Output of a DFT surrogate for known or invented materials.

Task: estimate the ML-r²SCAN+rVV10 result for CuFe7Mn8Se14S2 [P21/m].
Answer: estimated band gap 0.09 eV

Task: estimate the ML-r²SCAN with HSE06 band edges result for the diamond(111)/YAu interface (remark: this method failed a lab check).
Answer: electron barrier 4.20 eV

Task: estimate the ML-r²SCAN+rVV10 result for Fd-3m La2Sn2O7(100) covered by P4mm BaTiO3(110) (remark: this method failed a lab check).
Answer: work of separation 1.74 J/m²

Task: estimate the ML-DFT-r2SCAN result for a film of CoRh on amorphous HfO2, interfacial oxygen 4.5 nm⁻² (remark: a learned potential made the glass).
Answer: unrelaxed work of separation 2.29 J/m²